# Learned estimates of DFT results for possibly hypothetical materials (not simulated directly)

| compound | theory | remark | result |
|---|---|---|---|
| GaAs/Zn0.8125Mg0.1875S0.6875Te0.3125 on GaAs(001) | ML-HSE06+SOC | this method failed a lab check | conduction-band edge of Zn₀.₈₁₂₅Mg₀.₁₈₇₅S₀.₆₈₇₅Te₀.₃₁₂₅ above that of GaAs 0.23 eV |
| ZnSe0.375Te0.625/Hg0.5Zn0.1875Mg0.3125S0.1875Se0.8125 on InP(110) | ML-HSE06+SOC | this method failed a lab check | conduction-band edge of Hg₀.₅Zn₀.₁₈₇₅Mg₀.₃₁₂₅S₀.₁₈₇₅Se₀.₈₁₂₅ above that of ZnSe₀.₃₇₅Te₀.₆₂₅ -1.19 eV |
| In0.4375Ga0.5625As/Al0.8125Ga0.1875As on InP(110) | ML-HSE06+SOC | this method failed a lab check | conduction-band edge of Al₀.₈₁₂₅Ga₀.₁₈₇₅As above that of In₀.₄₃₇₅Ga₀.₅₆₂₅As 0.75 eV |
| Zn₀.₇₅Cd₀.₂₅S₀.₇₅Te₀.₂₅/InP, strained to Ge (110) | ML-HSE06+SOC | this method failed a lab check | conduction-band edge of InP above that of Zn₀.₇₅Cd₀.₂₅S₀.₇₅Te₀.₂₅ -0.14 eV |
| InAs/In₀.₃₇₅Ga₀.₆₂₅As₀.₀₆₂₅Sb₀.₉₃₇₅, strained to InP (001) | ML-HSE06+SOC | this method failed a lab check | conduction-band edge of In₀.₃₇₅Ga₀.₆₂₅As₀.₀₆₂₅Sb₀.₉₃₇₅ above that of InAs 0.81 eV |
| InP/Al₀.₆₂₅Ga₀.₃₇₅As₀.₅₆₂₅Sb₀.₄₃₇₅, strained to GaAs (001) | ML-HSE06+SOC | this method failed a lab check | conduction-band edge of Al₀.₆₂₅Ga₀.₃₇₅As₀.₅₆₂₅Sb₀.₄₃₇₅ above that of InP 0.42 eV |
| ZnTe/In₀.₃₁₂₅Al₀.₆₈₇₅As₀.₁₂₅Sb₀.₈₇₅, strained to GaSb (001) | ML-HSE06+SOC | this method failed a lab check | conduction-band edge of In₀.₃₁₂₅Al₀.₆₈₇₅As₀.₁₂₅Sb₀.₈₇₅ above that of ZnTe -0.13 eV |
| GaAs₁₋ₓPₓ (x = 0.5)/GaAs₁₋ₓPₓ (x = 0.1875), strained to GaAs (110) | ML-HSE06+SOC | this method failed a lab check | conduction-band edge of GaAs₀.₈₁₂₅P₀.₁₈₇₅ above that of GaAs₀.₅P₀.₅ -0.12 eV |
| InAs₁₋ₓPₓ (x = 0.25)/In₀.₆₂₅Ga₀.₃₇₅As₀.₆₈₇₅Sb₀.₃₁₂₅, strained to InP (110) | ML-HSE06+SOC | this method failed a lab check | conduction-band edge of In₀.₆₂₅Ga₀.₃₇₅As₀.₆₈₇₅Sb₀.₃₁₂₅ above that of InAs₀.₇₅P₀.₂₅ 0.11 eV |
| Si₁₋ₓGeₓ (x = 0.28125)/Si₁₋ₓSnₓ (x = 0.125), strained to GaAs (001) | ML-HSE06+SOC | this method failed a lab check | conduction-band edge of Si₀.₈₇₅Sn₀.₁₂₅ above that of Si₀.₇₁₈₇₅Ge₀.₂₈₁₂₅ 0.06 eV |
| In₀.₁₂₅Al₀.₁₂₅Ga₀.₇₅As₀.₆₂₅P₀.₃₇₅/Al₀.₅₆₂₅Ga₀.₄₃₇₅As₀.₁₂₅P₀.₈₇₅, strained to Al₀.₀₆₂₅Ga₀.₉₃₇₅As (001) | ML-HSE06+SOC | this method failed a lab check | conduction-band edge of Al₀.₅₆₂₅Ga₀.₄₃₇₅As₀.₁₂₅P₀.₈₇₅ above that of In₀.₁₂₅Al₀.₁₂₅Ga₀.₇₅As₀.₆₂₅P₀.₃₇₅ -0.25 eV |
| InAs₁₋ₓPₓ (x = 0.4375)/In₀.₅₆₂₅Al₀.₁₂₅Ga₀.₃₁₂₅As₀.₂₅Sb₀.₇₅, strained to InP (001) | ML-HSE06+SOC | this method failed a lab check | conduction-band edge of In₀.₅₆₂₅Al₀.₁₂₅Ga₀.₃₁₂₅As₀.₂₅Sb₀.₇₅ above that of InAs₀.₅₆₂₅P₀.₄₃₇₅ 0.50 eV |